A fitted model's guesses for possibly hypothetical materials (not calculations).

According to ML-DFT (r2SCAN), W2Mg5C7 [Cmmm, no. 65] has an average speed of sound of 4.3 km s⁻¹. At the ML-DFT (r2SCAN) level, GaRh2ScSi [I4mm, no. 107] shows an average speed of sound of 3.5 km s⁻¹. According to ML-r²SCAN+rVV10, Bi2Ca3Se2O4 [P1, no. 1] has an average speed of sound of 2.2 km s⁻¹. At the ML-DFT (r2SCAN) level, La2O3 [P31c] shows an average speed of sound of 2.9 km s⁻¹.